compound, symmetry, theory, result
ZnNaKP₂O₇, #14, ML-r2SCAN, hole effective mass 11.1 m₀
Nb₃Pt/Ge(110), -, ML-r2SCAN, interfacial energy 0.67 J/m²